Approximate values from a learned model for possibly hypothetical materials (not first-principles results)

[ML-r2SCAN meta-GGA] Zr3Al2As8O29 in R-3m: static k value = 8.4
[ML-r2SCAN meta-GGA] monoclinic Hg₃B₂Te₆ in C2/c: static k value = 18.7